# Neural-network predictions

We ran ML-r2SCAN with HSE06 band edges on a Zr-for-Lu substitution (Zr(Lu)) in pyrochlore Lu2Sn2O7 (remark: further charges may be stable) and found that its acceptor ionization energy (0/-) is 4.25 eV.
We ran ML-r2SCAN+rVV10 with HSE06 band edges on a Ge-for-Bi substitution (Ge(Bi)) in CaMg2Bi2 (space group P-3m1) (remark: further charges may be stable) and found that its acceptor ionization energy (0/-) is 0.00 eV.
When a Li-for-Ca substitution (Li(Ca)) in Ca5Si2N6 (space group C2/m) is calculated with ML-r2SCAN with HSE06 band edges (remark: further charges may be stable), the acceptor ionization energy (0/-) is 0.52 eV.
We ran ML-r2SCAN+rVV10 with HSE06 band edges on a native Ga interstitial (Ga(i)) in CoGaS3 (space group P321) (remark: further charges may be stable) and found that its acceptor ionization energy (0/-) is 1.70 eV.